ML-r²SCAN gives Nb12GeSb3 in Pmmm a mean sound speed of 3.27 km/s.
ML-r²SCAN predicts that TaGaAl in Pnnm has a mean sound speed of 3.49 km/s.
ML-r²SCAN gives LaZrAl13FeRh in P-3m1 a mean sound speed of 4.15 km/s.
ML-r²SCAN gives ZrNiSi in P21/m a mean sound speed of 4.29 km/s.
ML-r2SCAN+rVV10 predicts that Ca2PtAu in R3m has a mean sound speed of 1.83 km/s.
ML-r²SCAN predicts that V2Sn4BiN4 in Cmcm has a mean sound speed of 2.35 km/s.
ML-r2SCAN+U predicts that Ba2BiCoO5 in Pbcm has a mean sound speed of 2.48 km/s.
ML-r²SCAN gives Zr3NbSb in C2/m a mean sound speed of 2.71 km/s.
ML-r²SCAN predicts that La2Pd3AuGe4 in P4/m has a mean sound speed of 2.31 km/s.
ML-r²SCAN gives In2Ag2Zn in C2/m a mean sound speed of 1.57 km/s.
ML-r²SCAN predicts that Mg3CdBi in P21/m has a mean sound speed of 1.88 km/s.
ML-r²SCAN gives Sc3IrAg2 in P-3m1 a mean sound speed of 2.44 km/s.